Estimated by a model fitted to DFT

Q: What does ML-r²SCAN+rVV10 give for tetragonal Sn(110) grown on C15 PrMg2(111)?
A: The work of separation is 2.23 J m-2.

Q: What does ML-r²SCAN+rVV10 give for tetragonal InGaAs2(100) [zincblende (110)] grown on trigonal MgI2(01-11)?
A: The work of separation is 0.26 J m-2.

Task: estimate the ML-r²SCAN+rVV10 result for Pm-3m NbO(110) on Im-3m Na(110).
Answer: work of separation 0.81 J m-2

Task: estimate the ML-r²SCAN+rVV10 result for P63/mmc Ti2GaC(0001) on P4/mmm FePt(001).
Answer: work of separation 5.13 J m-2

Task: estimate the ML-r²SCAN+rVV10 result for P63/mmc Sr(0001) on P21/c Ba2TiO4(001) (remark: this method failed a lab check: work of separation).
Answer: work of separation 0.75 J m-2

Task: estimate the ML-r²SCAN+rVV10 result for I-42m Cu2CdSiTe4(001) on Cmcm BaZnOS(010).
Answer: work of separation 0.52 J m-2

Task: estimate the ML-r²SCAN+rVV10 result for P21 AsS2(100) on Fm-3m Mg2Sn(111).
Answer: work of separation 0.96 J m-2

Task: estimate the ML-r²SCAN+rVV10 result for tetragonal La2O2Te(103) grown on rhombohedral KYS2(10-14).
Answer: work of separation 1.12 J m-2

Q: What does ML-r²SCAN+rVV10 give for cubic TiN(100) grown on cubic ScNiBi(100) (remark: this method failed a lab check: work of separation)?
A: The work of separation is 1.72 J m-2.

Q: What does ML-r²SCAN+rVV10 give for P63/mmc Ti2AlN(0001) on Pnma SnS(100) (remark: this method failed a lab check: work of separation)?
A: The work of separation is 3.06 J m-2.

Task: estimate the ML-r²SCAN+rVV10 result for hexagonal HfB2(11-20) grown on orthorhombic PdGe(111).
Answer: work of separation 3.33 J m-2

Task: estimate the ML-r²SCAN+rVV10 result for tetragonal YB4(001) grown on cubic FeCo(110).
Answer: work of separation 3.42 J m-2

Task: estimate the ML-r²SCAN+rVV10 result for CrB-type NiB(111) grown on trigonal Ta2C(10-10).
Answer: work of separation 5.82 J m-2

Task: estimate the ML-r²SCAN+rVV10 result for hexagonal Ru(0001) grown on cubic Mo3Si(110).
Answer: work of separation 5.14 J m-2

Task: estimate the ML-r²SCAN+rVV10 result for tetragonal TiGa3(101) grown on cubic Ir(100).
Answer: work of separation 5.15 J m-2

Task: estimate the ML-r²SCAN+rVV10 result for P21/m ZrTe3(001) on P4/mmm NbIr(100).
Answer: work of separation 2.21 J m-2

Q: What does ML-r²SCAN+rVV10 give for Cmcm LaRh(010) on P4/nmm Ba2OTe(001) (remark: this method failed a lab check: work of separation)?
A: The work of separation is 0.45 J m-2.

Task: estimate the ML-r²SCAN+rVV10 result for cubic LaS(100) grown on rock-salt CdO(100) (remark: this method failed a lab check: work of separation).
Answer: work of separation 1.83 J m-2

Task: estimate the ML-r²SCAN+rVV10 result for F-43m BN(110) on R-3m RbLuSe2(11-20).
Answer: work of separation 0.47 J m-2

Q: What does ML-r²SCAN+rVV10 give for trigonal BaMg2As2(0001) grown on tetragonal LaOF(100)?
A: The work of separation is 1.31 J m-2.

Q: What does ML-r²SCAN+rVV10 give for the interface between RuAl(110) and Ta2C(0001) (remark: this method has passed no lab check, and failed one on pairs that react)?
A: The work of separation is 5.31 J m-2.

Q: What does ML-r²SCAN+rVV10 give for Cmcm ZrGe2(001) on Fm-3m CoSi2(111)?
A: The work of separation is 2.27 J m-2.

Q: What does ML-r²SCAN+rVV10 give for trigonal CaZn2As2(0001) grown on rhombohedral ScCl3(0001)?
A: The work of separation is 0.22 J m-2.

Q: What does ML-r²SCAN+rVV10 give for P-62m Pt2Ge(10-10) on I41/a BaMoO4(112) (remark: this method failed a lab check: work of separation)?
A: The work of separation is 0.68 J m-2.